Estimates, from a fitted model

ML-estimated ΔH_f [Ho2Pt2O7] = -2.27 eV/atom
ML-estimated melting point T_m [Al2ZnGeAs4] = 1359 kelvin
ML-estimated rigidity modulus [Ca8Ni7] = 20 GPa
ML-estimated m_e* [NaZn10As7] = 0.31 m0
ML-estimated thermal conductivity [Sr2MgIrO6] = 1.68 W/mK
ML-estimated m_e* [Yb6Tl2Hg3GeSe15] = 0.56 m0
ML-estimated band gap [BaSe0.49S0.51] = 3.80 eV
ML-estimated Debye temperature [K3Al2P3] = 300 K
ML-estimated high-frequency dielectric constant [Ru(Gd3O5)4] = 4.5
ML-estimated elastic constant C44 [SiH3] = 1.86 GPa
ML-estimated ΔH_f [Pd3Ni] = -0.02 eV/atom
ML-estimated electrical resistivity [P63/mmc AlNbMo] = 324 μΩ·cm